Approximate values from a learned model for materials that may not exist:

* LuAcB₂O₆ (space group R3̄, No. 148): ML-r²SCAN0 (remark: without LO-TO splitting) top optical phonon 1283 cm⁻¹
* KCaBr₃ (space group Cmcm, No. 63): ML-r²SCAN+rVV10 (remark: without LO-TO splitting) top optical phonon 214 cm⁻¹
* Sc3In3TiSe8 (space group R-3m): ML-r²SCAN+rVV10 (remark: without LO-TO splitting) top optical phonon 279 cm⁻¹
* InAgFr₂F₆ (space group C2/m, No. 12): ML-r2SCAN meta-GGA (remark: without LO-TO splitting) top optical phonon 487 cm⁻¹
* TlBTe₃ (space group P2₁/c, No. 14): ML-r2SCAN meta-GGA (remark: without LO-TO splitting) top optical phonon 573 cm⁻¹
* ZnCu₂GeTeS₃ (space group Cm, No. 8): ML-r2SCAN meta-GGA (remark: without LO-TO splitting) top optical phonon 352 cm⁻¹
* AlGa₂As₃O₁₂ (space group Pm, No. 6): ML-r²SCANh (remark: without LO-TO splitting) top optical phonon 1016 cm⁻¹
* Zr₄Se₇SO₃₂ (space group P1, No. 1): ML-r2SCAN meta-GGA (remark: without LO-TO splitting) top optical phonon 1111 cm⁻¹
* RuYSr₂O₆ (space group P2₁/c, No. 14): ML-r2SCAN meta-GGA (remark: without LO-TO splitting) top optical phonon 758 cm⁻¹
* Gd2Mg2O5 (space group P-3m1): ML-r2SCAN meta-GGA (remark: without LO-TO splitting) top optical phonon 638 cm⁻¹
* CsSe2Br5 (space group C2/m): ML-r²SCAN+rVV10 (remark: without LO-TO splitting) top optical phonon 238 cm⁻¹
* CrGaZnO₄ (space group Imma, No. 74): ML-r²SCAN+U (remark: without LO-TO splitting) top optical phonon 693 cm⁻¹
* MgCs₆Br₈ (space group R3̄, No. 148): ML-r2SCAN meta-GGA (remark: without LO-TO splitting) top optical phonon 211 cm⁻¹
* CaBr₂ (space group P4/mmm, No. 123): ML-r²SCAN+rVV10 (remark: without LO-TO splitting) top optical phonon 205 cm⁻¹
* RhCuN₂ (space group R3̄m, No. 166): ML-r²SCANh (remark: without LO-TO splitting) top optical phonon 870 cm⁻¹
* Ga₂BeSe₄ (space group Ibam, No. 72): ML-r²SCAN+rVV10 (remark: without LO-TO splitting) top optical phonon 526 cm⁻¹